Estimated by a model fitted to DFT

| formula | space group | case | theory | remark | result |
|---|---|---|---|---|---|
| hafnon, HfSiO4 | - | titanium at a hafnium site beside selenium replacing an oxygen atom | estimated HSE06 | shallow levels aren't counted | +4/+2 thermodynamic level (from VBM) 0.59 eV |
| diamond cubic Si | Fd-3m | P at a site normally held by Si next to a single Li interstitial | ML-predicted HSE06 | - | binding energy (positive if they attract) (P_Si(+1) + Li_i(+1) → P_Si–Li_i(+2)) -0.55 eV |
| alpha-quartz GeO2 | P3121 | interstitial Cu atom directly beside interstitial Be | ML-predicted HSE06 | - | charge-conserving binding energy for Be_i(+2) + Cu_i(+1) → Be_i–Cu_i(+3) -1.03 eV |
| Ge-I | - | Lu_Ge-N_i complex | ML-predicted HSE06 | - | binding energy (attraction positive) for Lu_Ge(-1) + N_i(+1) → Lu_Ge–N_i(0) 1.09 eV |
| zinc-blende GaAs | - | single Na interstitial and Cu occupying one Ga site side by side | ML-HSE06 | - | binding energy for all-neutral constituents 1.69 eV |
| CuAu-type InGaAs2 | - | one Ca atom in place of a host Ga atom and Sr occupying one In site side by side, an ordered alloy | ML-HSE06 | - | binding energy (positive if they attract) (between neutral defects) -0.04 eV |
| hexagonal La2O3 | - | In on La's site next to Nb on La's site | ML-HSE06 | shallow levels aren't counted | CBM-referenced depth of ε(-2/-3) 0.2 eV |
| monoclinic HfO2 | P21/c | nearest-neighbour pair of interstitial Mn and an interstitial C atom | ML-estimated HSE06 | - | binding energy of the pair in charge state -1 1.68 eV |
| LiTaO3 | R3c | interstitial N atoms carrying total charge -1, rhombohedral | surrogate r2SCAN | - | diffusion barrier 1.08 eV |
| 3C-SiC | - | F in interstitial configuration, q = +1 | surrogate HSE06 | - | migration barrier 2.76 eV |
| α-Al2O3 | - | complex of Be replacing an Al atom and F replacing an O atom | ML-estimated HSE06 | - | reaction energy gain for Be_Al(0) + F_O(+1) → Be_Al–F_O(+1) 0.49 eV |
| bixbyite Y2O3 | - | Fe interstitial beside a missing Y atom | estimated HSE06 | shallow levels aren't counted | thermodynamic +1/0 level above the valence band 1.4 eV |